# Surrogate-model predictions for possibly hypothetical materials

According to ML-DFT-HSE06, the (001) face of BaPb2O5 [No. 56] (from the bulk band edges) has an ionization potential of 6.88 eV.

According to ML-DFT-r2SCAN, the (10-1) face of Y14HfC2O26 [No. 1] (from the bulk band edges) has an ionization potential of 4.64 eV.